# Approximate values from a learned model for materials that may not exist (not first-principles results)

According to ML-r²SCAN, LaRu in No. 162 has a density of 7.8 g/cm³.
According to ML-r²SCAN, Lu₁₄NiCu in No. 38 has a permittivity at 633 nm (ε1) of -1.
According to ML-r2SCAN+U, V₂(PO₄)₃ in No. 1 has an elastic constant (C44) of 55 GPa.
According to ML-r²SCAN, Ir₂NbSi in No. 123 has a mean sound speed of 3.5 km/s.
At the ML-r²SCAN level, a neutral Co vacancy (V_Co) in LuCo₂Si₂ in No. 8 (Co-rich limit) shows a change of net moment of 0.0 μB.
At the ML-r²SCAN level, Hf₃₃Cu₈Ir₄ in No. 225 shows a density of 14 g/cm³.
According to ML-r²SCAN, Hf3Zr4TiO8 in R-3m has an interband ε2 (1 eV) of 25.
According to ML-r²SCAN, Rb3PSe4 in I-43m has an electron density of states mass of 0.6 m_e.